Properties predicted by machine learning

Compound  Symmetry  Functional  Shear modulus [GPa]
Hf8Mg2Mn2AlZn2  P4mm, no. 99  ML-r2SCAN  54
Li2BiS3  P-1  ML-r2SCAN  13
InTi4N3  P6_3/mmc, no. 194  ML-r2SCAN  140
BaAu3GaS4  I4_1/acd, no. 142  ML-PBEsol  12